A fitted model's guesses for known or invented materials.

Within ML-r²SCAN, Y8Zn2Si (space group C2/m) is found to have a stiffness matrix element C66 of 32 GPa. Within ML-r²SCAN, BaCu2Ge3 (space group Cmcm) is found to have a stiffness matrix element C66 of 38 GPa. Within ML-r²SCAN, RbBeF3 (space group Pnma) is found to have a stiffness matrix element C66 of 13 GPa. Within ML-r²SCAN, HfTiAl3Pt6N (space group P4/mmm) is found to have a stiffness matrix element C66 of 93 GPa. Within ML-r²SCAN, C19H12F5NO2S (space group P-1) is found to have a stiffness matrix element C66 of 6 GPa. CaLaPd4Ge4 (space group Cm) was studied in ML-r²SCAN, where its stiffness matrix element C66 equals 25 GPa. Within ML-r²SCAN, Tb3Ag4Ga2 (space group C2/m) is found to have a stiffness matrix element C66 of 37 GPa. BaMgAg2In (space group I-4m2) was studied in ML-r²SCAN, where its stiffness matrix element C66 equals 12 GPa. Within ML-r²SCAN, TmHf3Zr16N24 (space group C2/m) is found to have a stiffness matrix element C66 of 141 GPa. Pd15BeZnBi7 (space group Fmmm) was studied in ML-r²SCAN, where its stiffness matrix element C66 equals 26 GPa. Within ML-r²SCAN, CoRh8 (space group I4/mmm) is found to have a stiffness matrix element C66 of 106 GPa. V5Fe2As3P6H18O25 (space group P-1) was studied in ML-r2SCAN+U+rVV10, where its stiffness matrix element C66 equals 23 GPa. Within ML-r2SCAN+rVV10, Ba2SiTe4 (space group P2_1/m) is found to have a stiffness matrix element C66 of 10 GPa. Sr2Ta2O7 (space group Cmcm) was studied in ML-r²SCAN, where its stiffness matrix element C66 equals 71 GPa. RbPSe6 (space group Pca2_1) was studied in ML-r2SCAN+rVV10, where its stiffness matrix element C66 equals 5 GPa. Within ML-r2SCAN+U, BaRh2(P2O7)2 (space group C2/c) is found to have a stiffness matrix element C66 of 52 GPa. VZn5Ga9Ag (space group I4/mmm) was studied in ML-r²SCAN, where its stiffness matrix element C66 equals 32 GPa. Pd5Sn (space group Cm) was studied in ML-r²SCAN, where its stiffness matrix element C66 equals 55 GPa. Within ML-r²SCAN, Sr2CdNbO6 (space group P2_1/c) is found to have a stiffness matrix element C66 of 46 GPa. WNb5 (space group Cmmm) was studied in ML-r²SCAN, where its stiffness matrix element C66 equals 25 GPa. TeS2Br2 (space group P-1) was studied in ML-r2SCAN+rVV10, where its stiffness matrix element C66 equals 8 GPa. Ti4Ag (space group Immm) was studied in ML-r²SCAN, where its stiffness matrix element C66 equals 53 GPa. Within ML-r2SCAN+rVV10, TeAsSe3S (space group Fmmm) is found to have a stiffness matrix element C66 of 7 GPa. Within ML-r²SCAN, YCuAg3Pt5 (space group C2/m) is found to have a stiffness matrix element C66 of 64 GPa. NiPt4Sc3 (space group I4/mmm) was studied in ML-r²SCAN, where its stiffness matrix element C66 equals 90 GPa. Within ML-r²SCAN, CuGe6Au2 (space group I4/mmm) is found to have a stiffness matrix element C66 of 31 GPa. Within ML-r²SCAN, ScIr4CuGa2 (space group P4/mmm) is found to have a stiffness matrix element C66 of 79 GPa. Y3Sc21Zn16Cu8 (space group I4/mmm) was studied in ML-r²SCAN, where its stiffness matrix element C66 equals 51 GPa. Within ML-r2SCAN+rVV10 and r2SCAN, BiSb3O6 (space group Cm) is found to have a stiffness matrix element C66 of 19 GPa. Within ML-r²SCAN, Zr4CrGaNiMo (space group I422) is found to have a stiffness matrix element C66 of 47 GPa. Within ML-r²SCAN, Y6Mn2InRu3 (space group Cmmm) is found to have a stiffness matrix element C66 of 33 GPa. SrCd5Si2 (space group Immm) was studied in ML-r²SCAN, where its stiffness matrix element C66 equals 27 GPa.